| Formula | Space group | Case | Method | Remark | Result |
|---|---|---|---|---|---|
| CsCr6Ge5Te18 | P-3m1 | - | ML-r2SCAN+rVV10 | - | shear modulus μ 12.4 GPa |
| β-Al1.25In0.5Ga0.25O3/β-Al0.25In0.25Ga1.5O3 on β-AlGaO3(−201) | - | - | an ML model of a dielectric-dependent hybrid with spin–orbit coupling | this method failed a lab check | conduction band discontinuity ΔE_c (positive if higher in β-Al0.25In0.25Ga1.5O3) -0.47 eV |
| GdTaO4 (11-1) [P2/c] deposited on BaTe2 (101) [I4/mcm] | - | - | ML-r2SCAN+rVV10 with HSE06 band edges | 4f levels left out | valence band discontinuity ΔE_v (positive if higher in GdTaO4) -3.51 eV |
| TcZr gate electrode on Al2O3 | - | - | ML-r2SCAN meta-GGA | a learned potential made the glass | rigid work of separation 3.11 J/m2 |
| amorphous Si59In41 oxide | - | - | ML-r2SCAN meta-GGA | a learned potential made the glass | static dielectric constant 8.0 |
| Sb3O3W | R-3 | - | ML-r2SCAN meta-GGA | - | shear modulus μ 20.4 GPa |
| Te0.52As0.24Ga0.15Ca0.09 glass | - | - | ML-r2SCAN+rVV10 | a learned potential made the glass | energy of formation ΔE_f -0.22 eV/atom |
| Cu6Te9As2P5 | P1 | - | ML-r2SCAN+rVV10 | - | estimated band gap E_g 0.00 eV |
| Mg2Zr2Ti3 | R-3m | - | ML-r2SCAN meta-GGA | - | bulk modulus B 71 GPa |
| amorphous SiO2/HfO2 with an oxide layer of 75% Ca and 25% Gd | - | - | ML-r2SCAN meta-GGA | a learned potential made the glass; this method failed a lab check; the HfO2 is largely crystalline | threshold-voltage change (ΔV_TH) -0.781 V |
| amorphous Si47B32Y21 oxide | - | - | ML-r2SCAN+rVV10 | a learned potential made the glass | tensile modulus 64 GPa |
| Au5O(BO3) | C2/c | - | ML-r2SCAN meta-GGA | - | conduction-band effective mass 0.76 mₑ |
| IrSn2/BAs (001) metal-semiconductor junction | - | - | ML-r2SCAN meta-GGA | - | interfacial energy σ 0.89 J/m2 |
| β-Al0.25In0.5Ga1.25O3/β-Al0.5In0.5GaO3 heterojunction (substrate: β-Al0.25Ga1.75O3(010)) | - | - | an ML model of a dielectric-dependent hybrid with spin–orbit coupling | this method failed a lab check | valence band discontinuity ΔE_v (positive if higher in β-Al0.25In0.5Ga1.25O3) -0.07 eV |
| NaGa(SeS4)2 | C2/m | - | ML-r2SCAN meta-GGA | - | hole effective mass m_p* 1.23 mₑ |
| Ba24Sb5Pd5Au2 | P4/mmm | barium diffusing interstitially, path: the easiest | ML-r2SCAN+rVV10 on a learned potential's paths | - | activation energy for migration 0.40 eV |